ML-r2SCAN+rVV10 gives RbTl2ClF2 (space group P21/m) an effective mass of a hole (m*h) of 1.90 m₀.
ML-HSE06 with spin–orbit coupling gives a Ga0.875In0.125As/Al0.3125In0.6875P heterostructure, pseudomorphic on AlP0.375Sb0.625(001) (remark: this method failed a lab check) a ΔEc (In0.6875Al0.3125P relative to In0.125Ga0.875As) of 0.61 eV.
ML-r2SCAN gives the (010) facet of monoclinic Zn7B36N36 (space group Cm) a workfunction of 4.00 eV.
an ML model of a learned potential gives a-Al0.55Si0.24Ta0.21O1.83 a mass density of 3.86 g/cm^3.
ML-HSEsol gives Mg7Hg8SnSi16As32 (space group I-4) a heat of formation of -0.17 eV/atom.
ML-r2SCAN gives a ScZn gate on a-ZrO2 (remark: a learned potential made the glass) a work per unit area to separate the interface without relaxation of 3.88 J m⁻².
ML-r2SCAN+rVV10 gives ML WSSe (S side down) contacted by Ta(100) an energy per unit area to separate the interface into unrelaxed slabs of 2.42 J m⁻².
ML-r2SCAN gives PtAu24Ge7 (space group Imm2) a shear elastic modulus of 16.3 GPa.
ML-r2SCAN+rVV10 predicts that Pd5BiS2 (space group I4/mmm) has a bulk modulus K of 54 GPa.
ML-r2SCAN predicts that amorphous W74Hf15Si11 oxide (remark: a learned potential made the glass) has a static dielectric constant of 9.7.
ML-r2SCAN predicts that trigonal Co12Y9Si11N6 (space group P3121) has a direction-averaged coefficient of linear thermal expansion (CLTE) at 300 K of 8.0 10⁻⁶/K.
an ML model of a dielectric-dependent hybrid with spin–orbit coupling predicts that LaInO3/NaTa0.25Nb0.75O3 on SrTiO3(001) (remark: this method failed a lab check) has a ΔEv (LaInO3 relative to NaTa0.25Nb0.75O3) of 0.40 eV.